| formula | space group | case | theory | remark | result |
|---|---|---|---|---|---|
| Mo2Ni4Ir3Al6 | R3m | - | ML-DFT-r2SCAN | - | modulus of elasticity in shear 83 GPa |
| CdB16Sb2As16 | I-42m | (102) slab, from the bulk band edges | ML-DFT-HSE06 | - | E_vac − E_VBM 5.0 eV |
| Ba2MgNbVO8 | P1 | - | an ML model of a calculation of effective masses (r2SCAN on HSE06's structure, without spin-orbit coupling) | - | direction-averaged hole mass 6 m0 |
| amorphous Cu44La36B20 oxide | - | - | ML-r2SCAN+rVV10 | a learned potential made the glass | Young's modulus (Y) 69 GPa |
| TiTaVC2 | R-3m | - | ML-DFT-r2SCAN | - | estimated energy band gap 0.0 eV |
| amorphous Al72Nb18Sc10 oxide | - | - | ML-DFT-r2SCAN | a learned potential made the glass | static relative permittivity 12 |
| amorphous As21Te37Se42 | - | - | ML-r2SCAN+D3 | a learned potential made the glass | estimated Eg excluding tail states 1.2 eV |
| Sr9Al2GaN9 | Cmc21 | (100) slab, from the bulk band edges | ML-DFT-r2SCAN | - | E_vac − E_VBM 2.0 eV |